These calculated values have been blurred a little, so none is exact

crystal & symmetry & case & method & remark & result \\
\hline
monoclinic ordered Hf0.5Zr0.5O2 & #7 & substitutional N on the O site complexed with substitutional Y on the Zr site (NO–YZr), modeled as an ordered alloy & approximate HSE06 & - & E_bind (Fermi energy at mid-gap, > 0 is attractive) -0.6 eV \\
monoclinic gallium sesquioxide & - & gallium–oxygen divacancy (VGa–VO) & approximate HSE06 & v_Ga–v_O can rearrange into a lower defect; v_Ga can rearrange into a lower defect & E_bind (Fermi energy at the conduction band edge, > 0 is attractive) 0.3 eV \\
alpha-gallium mononitride & - & substitutional As on the N site complexed with the N self-interstitial (As_N–N_i) & approximate HSE06 & - & E_bind (As_N^{×} + N_i^{•} ⇌ (As_N–N_i)^{•}, > 0 is attractive) -0.36 eV \\
α-quartz silicon(IV) oxide & #154 & substitutional C on the Si site complexed with the F interstitial (C_Si–F_i) & approximate HSE06 & C_Si–F_i can rearrange into a lower defect; F_i can rearrange into a lower defect & E_bind (C_Si^{×} + F_i′ + e⁻ ⇌ (C_Si–F_i)′′, > 0 is attractive) -0.74 eV \\